Surrogate-model predictions

Crystal & Method & Remark & Result \\
\hline
Mo$_2$C(010)/LaNi$_2$(110) stack & ML-predicted r2SCAN+rVV10 & - & ideal work of separation (W$_{sep}$) 3.68 J m-2 \\
R-3m Bi4Se3(0001) on P63/mmc MoTe2(0001) & ML-predicted r2SCAN+rVV10 & this method failed a lab check: work of separation & ideal work of separation (W$_{sep}$) 0.31 J m-2 \\
SrMg(100)/VH$_2$(111) stack & ML-predicted r2SCAN+rVV10 & - & ideal work of separation (W$_{sep}$) 1.29 J m-2 \\
MoGe$_2$(101)/Ru(10$\bar{1}$0) stack & ML-predicted r2SCAN+rVV10 & - & ideal work of separation (W$_{sep}$) 4.07 J m-2 \\
In(110)/V$_5$Si$_3$(100) stack & ML-predicted r2SCAN+rVV10 & - & ideal work of separation (W$_{sep}$) 3 J m-2 \\
Au(110)/MgBr$_2$(0001) stack & ML-predicted r2SCAN+rVV10 & this method failed a lab check: work of separation & ideal work of separation (W$_{sep}$) 0.37 J m-2 \\
HfSiS(001)/Ta$_2$Ni(110) stack & ML-predicted r2SCAN+rVV10 & - & ideal work of separation (W$_{sep}$) 2.8 J m-2 \\
SrNb$_4$O$_6$(001)/Ru(0001) stack & ML-predicted r2SCAN+rVV10 & - & ideal work of separation (W$_{sep}$) 1.79 J m-2 \\
TaSe$_3$(001)/K$_2$PtS$_2$(001) stack & ML-predicted r2SCAN+rVV10 & this method failed a lab check: work of separation & ideal work of separation (W$_{sep}$) 0.45 J m-2 \\
film of CuPd(110) on Ta$_2$O$_5$(111) (B-type pentoxide structure) & ML-predicted r2SCAN+rVV10 & this method failed a lab check: a work of adhesion's change between two substrates & separation work 1.09 J m-2 \\
Rh(001) on Ta3N5(110) (pseudobrookite structure) & ML-predicted r2SCAN+rVV10 & this method failed its lab check & separation work 2.48 J m-2 \\
Zn(0001)/YSi(001) stack & ML-predicted r2SCAN+rVV10 & - & ideal work of separation (W$_{sep}$) 1.69 J m-2 \\
TaTe$_2$(20$\bar{1}$)/CuAu$_3$(111) stack & ML-predicted r2SCAN+rVV10 & - & ideal work of separation (W$_{sep}$) 0.92 J m-2 \\
Ce(111) on YTaO4(−111) (M′-fergusonite structure) & ML-predicted r2SCAN+rVV10 & this method failed a lab check: a work of adhesion's change between two substrates & separation work 1.63 J m-2 \\
Sc$_2$C(0001)/LaSn$_3$(111) stack & ML-predicted r2SCAN+rVV10 & - & ideal work of separation (W$_{sep}$) 2.51 J m-2 \\
NbC(100)/Ca(111) stack & ML-predicted r2SCAN+rVV10 & - & ideal work of separation (W$_{sep}$) 1.7 J m-2 \\
Sr(001) on MgF2(100) (rutile structure) & ML-predicted r2SCAN+rVV10 & this method failed a lab check: a work of adhesion's change between two substrates & separation work 0.41 J m-2 \\
MnSb(10$\bar{1}$0)/TiAl(001) stack & ML-predicted r2SCAN+rVV10 & - & ideal work of separation (W$_{sep}$) 3.03 J m-2 \\
WSe$_2$(0001)/Fe$_2$O$_3$(0001) stack & ML-predicted r2SCAN+rVV10 & - & ideal work of separation (W$_{sep}$) 0.55 J m-2 \\
Mo(110)/Mo$_2$C(111) stack & ML-predicted r2SCAN+rVV10 & - & ideal work of separation (W$_{sep}$) 4.81 J m-2 \\
tetragonal YSi$_2$(101)/LiRhO$_2$(10$\bar{1}$4) stack & ML-predicted r2SCAN+rVV10 & this method failed a lab check: work of separation & ideal work of separation (W$_{sep}$) 2.77 J m-2 \\
ZrAl$_3$(001)/ThOSe(001) stack & ML-predicted r2SCAN+rVV10 & this method failed a lab check: work of separation & ideal work of separation (W$_{sep}$) 1.01 J m-2 \\
CoPt(001)/TaP(103) stack & ML-predicted r2SCAN+rVV10 & - & ideal work of separation (W$_{sep}$) 4.12 J m-2 \\
P63/mmc Co(10-11) on Pmc21 ScAlN2(110) [wurtzite (10-10)] & ML-predicted r2SCAN+rVV10 & this method failed a lab check: work of separation & ideal work of separation (W$_{sep}$) 2.07 J m-2 \\